Estimated by a model fitted to DFT

I4/mmm SrGa4(112) on Pm-3m RbCaF3(100); ML-r2SCAN+rVV10 (remark: this method failed a lab check: work of separation); work of separation per unit area 0.6 J m⁻²
K(110) on BaF2(110) (fluorite structure); ML-r2SCAN+rVV10 (remark: this method failed a lab check: a work of adhesion's change between two substrates); interface separation energy 0.4 J m⁻²